orthorhombic MgGeN₂(010) on an α-B₆O(011̄2) substrate; ML-r2SCAN+rVV10 with HSE06 band edges; valence band discontinuity ΔEv (positive if higher in the film) -1.4 eV
amorphous P64Sn17Zr11Al8 oxide; ML-r2SCAN+rVV10 (remark: a learned potential made the glass); Young's modulus 64 GPa
monoclinic Al₂OF₃ (space group Pc); ML-r2SCAN+U and HSE06; static k value 8
rhombohedral BaGeF₆(011̄2) grown on sillenite Bi₁₂SiO₂₀(100); ML-r2SCAN+rVV10 (remark: this method failed a lab check); interfacial work of separation 0.5 J/m^2
a-Mo–Co–B (69 at.% Mo, 21 at.% Co and 10 at.% B); ML-DFT (r2SCAN) (remark: a learned potential made the glass; the modulus is about 15% above a fully relaxed glass's); Young's modulus 183 GPa
CoNiSb6 (space group P63/m); ML-DFT (r2SCAN); shear modulus 47 GPa
amorphous Hf68Si25Ni7 oxide; ML-r2SCAN+rVV10 (remark: a learned potential made the glass); material density 7.4 g/cm3
monoclinic FeGe₂O₇ (space group C2/m); ML-r2SCAN+U; effective mass of electrons 8 m_e
amorphous Ba0.8Si0.2O1.2 on monolayer WSe2; ML-r2SCAN with hybrid band edges (remark: a learned potential made the glass; this method failed a lab check); conduction band discontinuity ΔEc (positive if higher in the insulator) 2.7 eV
orthorhombic Li₇PS₆ (space group Cmm2); ML-DFT (r2SCAN); effective mass of electrons 0.7 m_e
non-crystalline Si-La-O-N (cation ratio Si:La = 68:32, N/(N+O) = 0.05); ML-DFT (r2SCAN) (remark: a learned potential made the glass); formation energy per atom (ΔEf) -3.1 eV atom⁻¹
triclinic CuHf₆O₁₃ (space group P1̄); ML-r2SCAN and HSE06; static k value 18